Estimated by a model fitted to DFT

Crystal & Method & Remark & Result \\
\hline
cubic DyH2(111)/trigonal BaMg2Bi2(0001) & ML-predicted r2SCAN+rVV10 & this method failed a lab check: work of separation & ideal work of separation (W_sep) 0.93 J/m² \\
P63/mmc Ru2B3(10-12) on I4/mmm Ba2ZrO4(110) & ML-predicted r2SCAN+rVV10 & this method failed a lab check: work of separation & ideal work of separation (W_sep) 1.81 J/m² \\
cubic ThRh3(111)/orthorhombic Ti2Se(010) & ML-predicted r2SCAN+rVV10 & - & ideal work of separation (W_sep) 3.42 J/m² \\
cubic HfIr3(100)/trigonal PtSe2(0001) & ML-predicted r2SCAN+rVV10 & - & ideal work of separation (W_sep) 2.12 J/m² \\
Ru(0001)/Ti-terminated 211 MAX-type Ti2SnC(0001) interface & ML-predicted r2SCAN+rVV10 & this method has passed no lab check, and failed one on pairs that react & separation work 5.59 J/m² \\
cubic TmIn3(100)/cubic ZnSe2(100) & ML-predicted r2SCAN+rVV10 & this method failed a lab check: work of separation & ideal work of separation (W_sep) 2.25 J/m² \\
trigonal Ho2O2Se(01-11)/cubic GaP(110) & ML-predicted r2SCAN+rVV10 & - & ideal work of separation (W_sep) 0.7 J/m² \\
hexagonal Ti2AlN(0001)/orthorhombic PdGe(011) & ML-predicted r2SCAN+rVV10 & - & ideal work of separation (W_sep) 3.47 J/m² \\